Rh4Au2Ga3 (C2/m) by ML-r²SCAN -> density of states at the Fermi energy 0.478 per eV per atom
VTiCo2 (P4/mmm) by ML-r²SCAN -> density of states at the Fermi energy 0.594 per eV per atom
PbGe2Te4 (P3m1) by ML-r²SCAN -> density of states at the Fermi energy 0.425 per eV per atom
AgTi₂ZrC (#123) by ML-r²SCAN -> density of states at the Fermi energy 0.446 per eV per atom
Pd₂Zn₂AlTa₃ (#4) by ML-r²SCAN -> density of states at the Fermi energy 0.455 per eV per atom
Ga₇Pd₂Zr₃ (#166) by ML-r²SCAN -> density of states at the Fermi energy 0.282 per eV per atom
La₂CaBaTe₄ (#10) by ML-r2SCAN+rVV10 -> density of states at the Fermi energy 0.485 per eV per atom
Mn3Al2V10Mo5 (P4/mmm) by ML-r²SCAN -> density of states at the Fermi energy 0.666 per eV per atom
WTi₅Ge₄ (#123) by ML-r²SCAN -> density of states at the Fermi energy 0.636 per eV per atom
TcGaCd₂O₆ (#14) by ML-r²SCAN -> density of states at the Fermi energy 0.137 per eV per atom
HfTaAu (P4/nmm) by ML-r²SCAN -> density of states at the Fermi energy 0.78 per eV per atom
AuPt₂La₆ (#162) by ML-r²SCAN -> density of states at the Fermi energy 0.94 per eV per atom
AuNbU₂N (#123) by ML-r²SCAN -> density of states at the Fermi energy 0.84 per eV per atom
SnAg₅Y₆ (#191) by ML-r²SCAN -> density of states at the Fermi energy 0.704 per eV per atom
Rh₄MnCa₂Si₃ (#115) by ML-r²SCAN -> density of states at the Fermi energy 0.349 per eV per atom
Ga₂Rh₂Sr₃ (#12) by ML-r²SCAN -> density of states at the Fermi energy 0.513 per eV per atom
MgTi3O6 (P-3m1) by ML-r2SCAN+rVV10 -> density of states at the Fermi energy 0.175 per eV per atom
La2NbRh4Sb3 (P-4m2) by ML-r²SCAN -> density of states at the Fermi energy 0.628 per eV per atom
Ni₂Co₁₃ (#2) by ML-r²SCAN -> density of states at the Fermi energy 0.79 per eV per atom
Cu₂Pd₈V (#12) by ML-r²SCAN -> density of states at the Fermi energy 0.73 per eV per atom
Sc6CuSe2 (P-62m) by ML-r²SCAN -> density of states at the Fermi energy 0.89 per eV per atom
CaLaNiPd (Amm2) by ML-r²SCAN -> density of states at the Fermi energy 0.588 per eV per atom
Zr₂CuS₄ (#227) by ML-r²SCAN -> density of states at the Fermi energy 0.429 per eV per atom
NdGaSi (Imma) by ML-r²SCAN -> density of states at the Fermi energy 0.180 per eV per atom
Y6PdSc5 (C2/m) by ML-r2SCAN+rVV10 -> density of states at the Fermi energy 1.05 per eV per atom
SnGaBa₂P (#11) by ML-r2SCAN+rVV10 -> density of states at the Fermi energy 0.0337 per eV per atom
Nb5Ge (P4/mmm) by ML-r²SCAN -> density of states at the Fermi energy 0.78 per eV per atom
GaPt₇La₁₂ (#140) by ML-r²SCAN -> density of states at the Fermi energy 0.88 per eV per atom
Ga₂Nb₅SiB₄ (#139) by ML-r²SCAN -> density of states at the Fermi energy 0.284 per eV per atom
PbNb₂CaSr₂O₈ (#6) by ML-r²SCAN -> density of states at the Fermi energy 0.152 per eV per atom
Al4ZnRh3 (P4/mmm) by ML-r²SCAN -> density of states at the Fermi energy 0.277 per eV per atom
Au₉Pd₂Zn₁₁Al (#123) by ML-r²SCAN -> density of states at the Fermi energy 0.248 per eV per atom